A fitted model's guesses for known or invented materials (not first-principles results):

According to ML-r²SCAN+rVV10, AlF₄NO (Cmcm, #63) has a bulk modulus of 68 GPa.
At the ML-r²SCAN+rVV10 with HSE06 band edges level, the B1 neodymium monotelluride (100)/oxygen(101̄0) (P3₁21) interface (remark: this method failed a lab check; 4f levels left out) shows an electron barrier of 1.03 eV.
According to ML-r²SCAN with HSE06 band edges, Dy vacancy in BiDy3O6 (R3) (remark: further charges may be stable; 4f levels left out) has a transition level above valence band (+1/0) of 0.54 eV.
At the ML-DFT (r2SCAN) level, crystalline TaZr on an alumina substrate (remark: a learned potential made the glass; this method failed a lab check) shows an effective work function of 3.72 eV.
At the ML-r²SCAN+U level, CoO₄Zn₃ (Pmc2₁, #26) shows a hole mass of 3.8 m_e.
At the ML-r²SCAN+rVV10 with HSE06 band edges level, monolayer BiOBr on Nb(110) (remark: this method failed a lab check) shows an electron barrier of -0.67 eV.
At the ML-DFT (r2SCAN) level, P-Co-Ni glass (29 at.% Co and 22 at.% Ni, balance P) (remark: a learned potential made the glass) shows a density of 6.03 g/cm³.
According to ML-DFT (r2SCAN), a dilute V solute in Mn (I-43m) has a heat of solution from its element of -0.43 eV.